Neural-network predictions for known or invented materials:

* Cd2OS in I-42d: ML-r²SCAN r2SCAN-BTE orientationally averaged lattice thermal conductivity at room temperature in the isotopically pure limit 5.8 W/mK
* ScAgIn in P-6m2: ML-r²SCAN intraband plasma frequency 4.55 eV
* In0.0625Ga0.9375As0.625Sb0.375/In0.5625Al0.4375P on AlAs(001): ML-HSE06+SOC (remark: this method failed a lab check) VBO (In<sub>0.0625</sub>Ga<sub>0.9375</sub>As<sub>0.625</sub>Sb<sub>0.375</sub> relative to In<sub>0.5625</sub>Al<sub>0.4375</sub>P) 1.27 eV
* K<sub>2</sub>Sn<sub>2</sub>Se<sub>3</sub> in I2<sub>1</sub>3, cubic: ML-r²SCAN estimated band-gap energy 1.27 eV
* NiGa<sub>2</sub>O<sub>4</sub> in Ama2, orthorhombic, temperature: 300: ML-r²SCAN r2SCAN-BTE orientationally averaged lattice thermal conductivity at room temperature in the isotopically pure limit 15.6 W/mK
* α-FeSi<sub>2</sub>/6H-SiC(000-1): ML-r2SCAN with HSE06 band edges (remark: this method failed a lab check) Schottky barrier height for electrons 0.86 eV
* Ta3Mn6Al3W in R-3m: ML-r²SCAN estimated band-gap energy 0.00 eV
* a-YAlO<sub>x</sub> (Y:Al = 72:28): ML-r²SCAN (remark: a learned potential made the glass) static dielectric constant 16.0